Surrogate-model predictions

According to ML-predicted r2SCAN+rVV10, a film of La(111) on rock salt-structured LiF(001) (remark: this method failed a lab check: a work of adhesion's change between two substrates) has a work of separation of 0.3 J/m².
According to ML-predicted r2SCAN+rVV10, MoB(001) [I41/amd]/BaO2(110) [I4/mmm] (remark: this method failed a lab check: work of separation) has a work of separation of 0.88 J/m².
At the ML-predicted r2SCAN+rVV10 level, MoSi2(101) [I4/mmm]/SrMg(100) [Pm-3m] shows a work of separation of 2.54 J/m².
At the ML-predicted r2SCAN+rVV10 level, ZrN(100) [Fm-3m]/K2PtS2(001) [Immm] (remark: this method failed a lab check: work of separation) shows a work of separation of 0.55 J/m².
According to ML-predicted r2SCAN+rVV10, Co2Si(100) [Pnma]/MgTe2(110) [Pa-3] (remark: this method failed a lab check: work of separation) has a work of separation of 2.43 J/m².
According to ML-predicted r2SCAN+rVV10, Si3Ge(112) [P-4m2] [diamond structure (110)]/CdTe(110) [F-43m] has a work of separation of 0.99 J/m².
At the ML-predicted r2SCAN+rVV10 level, P63/mmc Hf(0001) on Pm-3m KMgH3(110) (remark: this method failed a lab check: work of separation) shows a work of separation of 1.98 J/m².
According to ML-predicted r2SCAN+rVV10, Ta3B2(100) [P4/mbm]/Ta2C(01-11) [P-3m1] has a work of separation of 4.42 J/m².
At the ML-predicted r2SCAN+rVV10 level, P63/mmc Ti(0001) on Fd-3m ZnGa2O4(111) (remark: this method failed a lab check: work of separation) shows a work of separation of 3.99 J/m².
At the ML-predicted r2SCAN+rVV10 level, CsHgF3(110) [Pm-3m]/KCl(100) [Fm-3m] shows a work of separation of 0.32 J/m².
According to ML-predicted r2SCAN+rVV10, YGa2(10-11) [P6/mmm]/ScGe(010) [Cmcm] has a work of separation of 1.86 J/m².
According to ML-predicted r2SCAN+rVV10, Ta(100) [Im-3m]/Si(110) [Fd-3m] (remark: this method failed a lab check: work of separation) has a work of separation of 4.36 J/m².
At the ML-predicted r2SCAN+rVV10 level, HfTe5(010) [Cmcm]/Mo(111) [Im-3m] shows a work of separation of 2.07 J/m².
According to ML-predicted r2SCAN+rVV10, TiAl3(112) [I4/mmm]/Fe3Al2Si4(010) [Cmcm] has a work of separation of 2.69 J/m².
According to ML-predicted r2SCAN+rVV10, TaO2(110) [P42/mnm]/VTc(111) [Pm-3m] has a work of separation of 2.65 J/m².
At the ML-predicted r2SCAN+rVV10 level, Pb2OClF(001) [Cmme]/GaAs(110) [F-43m] shows a work of separation of 0.7 J/m².
At the ML-predicted r2SCAN+rVV10 level, TiPtGe(110) [F-43m]/CdSe(110) [F-43m] shows a work of separation of 1.87 J/m².
At the ML-predicted r2SCAN+rVV10 level, Nb2Se3(10-1) [P21/m]/AlF3(11-20) [R-3c] (remark: this method failed a lab check: work of separation) shows a work of separation of 0.44 J/m².
According to ML-predicted r2SCAN+rVV10, Pm-3m ScPt(110) on Fm-3m Li3Sb(111) (remark: this method failed a lab check: work of separation) has a work of separation of 1.05 J/m².
At the ML-predicted r2SCAN+rVV10 level, Nb3B2(100) [P4/mbm]/KPrO2(0001) [R-3m] (remark: this method failed a lab check: work of separation) shows a work of separation of 0.54 J/m².
According to ML-predicted r2SCAN+rVV10, Y3TaO7(010) [C2221]/GdTaO4(001) [P2/c] has a work of separation of 1.7 J/m².
At the ML-predicted r2SCAN+rVV10 level, LaMg(110) [Pm-3m]/Cs2O(10-14) [R-3m] (remark: this method failed a lab check: work of separation) shows a work of separation of 0.91 J/m².
At the ML-predicted r2SCAN+rVV10 level, Cmc21 Gd3GaO6(110) on F-43m GaSb(110) shows a work of separation of 0.5 J/m².
At the ML-predicted r2SCAN+rVV10 level, MnGa(001) [P4/mmm]/ScPt3(110) [Pm-3m] shows a work of separation of 4.62 J/m².